Surrogate-model predictions

* β-Ga₂O₃ [C2/m], O-vacancy-assisted migration of O-site I, singly positive: estimated HSE06 migration barrier 3.67 eV
* bixbyite Sc₂O₃ [Ia-3], interstitial Co diffusion, doubly positive: ML-HSE06 migration barrier 1.4 eV
* Y3Al5O12 [Ia-3d], La migration by the interstitial mechanism, garnet, charge +3: ML-predicted HSE06 migration barrier 1.68 eV
* bulk 2H-MoS₂ [P6₃/mmc], interstitial vanadium diffusion, doubly positive: ML-r²SCAN migration barrier 1.42 eV
* HfO2 [P21/c], Sc migration by the interstitial mechanism, monoclinic, charge +1: surrogate r²SCAN migration barrier 2.54 eV
* fluorite-type CaF₂ [Fm-3m], interstitial K diffusion, singly positive: surrogate HSE06 migration barrier 1.79 eV
* tetragonal SnO [P4/nmm], interstitial Fe diffusion, doubly positive: ML-r²SCAN migration barrier 0.71 eV
* SiGe [F-43m], C migration by the interstitial mechanism, ordered zinc-blende, charge -1: surrogate r²SCAN migration barrier 0.65 eV